Aem2 Bi2TeO5(100) on Fm-3m NaF(100) / ML-r2SCAN+rVV10 with HSE06 band edges / valence band lineup (Bi2TeO5 measured from NaF) 2.78 eV
Ia-3 Sc2O3(100)/F-43m CdS(100) stack / ML-r2SCAN+rVV10 with HSE06 band edges / valence band lineup (Sc2O3 measured from CdS) -1.56 eV